Sc2O2S (0001)/WSe2 (0001) stack, coincidence cell 2 by ML-r2SCAN+rVV10 (remark: this method failed a lab check) -> ideal work of separation 0.3 J m-2
Cs2Pb2ICl5 (space group Amm2) by ML-r2SCAN+rVV10 -> average electron effective mass 0.3 mₑ
HgLu2O6Pt(112) surface (space group P21/c) by ML-r2SCAN -> E_vac − E_VBM 5.8 eV
La3Li2S6Y (space group P-3m1) by ML-r2SCAN -> formation energy from the elements -2.2 eV/atom
GeIn2Te (space group I-42d), v_Ge^{0}, μ_Ge at the Ge-rich limit by ML-r2SCAN+rVV10 -> defect formation enthalpy ΔHf 1.8 eV
RbNbTe2 (space group P63/mmc), interstitial Nb by ML-r2SCAN with HSE06 band edges (remark: further charges may be stable) -> ε(+1/0) − Ev 0.7 eV
Rh (111)/Na2O (110) by ML-r2SCAN+rVV10 with HSE06 band edges -> ΦBn 1.1 eV
non-crystalline aluminum-tellurium (14 at.% Al and 86 at.% Te) by ML-r2SCAN+rVV10 (remark: a learned potential made the glass) -> modulus of elasticity 20 GPa
Li5Y3Mg5Mo3N14 (space group P-1) by ML-r2SCAN -> static dielectric constant 14
HgLa2S6Zr (space group P21/m) by ML-r2SCAN (remark: without LO-TO splitting) -> top zone-centre optical mode 368 cm^-1
amorphous SiO2/HfO2 interface modified by an oxide layer of 75 at.% Al and 25 at.% Yb on a cation basis by ML-r2SCAN (remark: a learned potential made the glass; this method failed a lab check; the HfO2 is largely crystalline) -> threshold voltage shift 0.04 V
non-crystalline (Si0.92Zr0.08)O2 by ML-HSE06 (remark: a learned potential made the glass) -> predicted electronic band gap taking tail states into account 6.1 eV
CuO2Tm (space group P63/mmc), interchange of one Cu atom and one Tm atom, charge: 0 by ML-r2SCAN -> site-exchange energy for two neighboring atoms 3.5 eV
Au3NiSn4Y2 (space group P-4m2) by ML-r2SCAN -> plasma frequency ωp 4.3 eV
amorphous SiO2/HfO2 interface modified by an oxide layer of 75 at.% Tb and 25 at.% B on a cation basis by ML-r2SCAN (remark: a learned potential made the glass; this method failed a lab check; the HfO2 is largely crystalline) -> threshold voltage shift -0.33 V
body-centered cubic W, dilute Rh impurity by ML-r2SCAN -> ΔH_sol (elemental solute reference) 1.0 eV
Y2Fe3Ir2B4 (space group Fmmm), (101) surface by ML-r2SCAN -> E_surf 2.2 J m-2
Ba2CuO6Te (space group P-1) by ML-r2SCAN+U and HSE06 -> static dielectric constant 16
C3MoSm2(001) surface (space group Immm) by ML-RPBE -> RPBE-calculated nitrogen adsorption energy ΔE_N* -0.7 eV
CaHgO6Si2(110) surface (space group C2/c) by ML-r2SCAN -> E_surf 0.7 J m-2
PdF4 (100)/Ba2ZnO3 (010) stack by ML-r2SCAN+rVV10 (remark: this method failed a lab check) -> ideal work of separation 1.5 J m-2
non-crystalline Si20.5Y12.9Al4.6O51.5N10.5 by ML-r2SCAN (remark: a learned potential made the glass) -> formation energy per atom -2.9 eV/atom
Mg7Sc2O10 (space group C2/m), (10-1) surface by ML-r2SCAN -> E_vac − E_VBM 5.3 eV
Nb3Fe/amorphous Al2O3 gate stack by ML-r2SCAN (remark: a learned potential made the glass) -> unrelaxed W_sep 2.7 J m-2
GeN2Zn2(112) surface (space group I41/amd) by ML-r2SCAN -> E_surf 0.7 J m-2
PrS6Tm3(10-2) surface (space group P21/m), from the bulk band edges by ML-r2SCAN+rVV10 (remark: 4f levels left out) -> E_vac − E_VBM 6.3 eV
TiRhSi2 (space group Pnma) by ML-r2SCAN -> formation energy from the elements -0.8 eV/atom
ordered In0.5Ga0.25Al0.25P (space group Pc), N_P by an ML model of the study of a defect (r2SCAN+rVV10, against HSE06's band edges) (remark: further charges may be stable) -> defect formation energy (DFE) with EF at the center of the band gap, under defect-favoring growth conditions 1.7 eV
Hf2TeY3 (space group P-3m1), v_Te^{0}, μ_Te at the Te-rich limit by ML-r2SCAN+rVV10 -> defect formation enthalpy ΔHf 4.1 eV
junction between BaxPb1−xTiO3 (x = 0.5) and KTaO3, strained to PbHfO3 (001) by an ML model of a dielectric-dependent hybrid+SOC (remark: this method failed a lab check) -> valence band offset of Ba0.5Pb0.5TiO3 with respect to KTaO3 0.6 eV
RhSn2 deposited on F-terminated diamond (100) by ML-r2SCAN with HSE06 band edges (remark: this method failed a lab check) -> ΦBn 1.4 eV
CaGe deposited on GaN (000-1) by ML-r2SCAN with HSE06 band edges (remark: this method failed a lab check) -> ΦBn 1.2 eV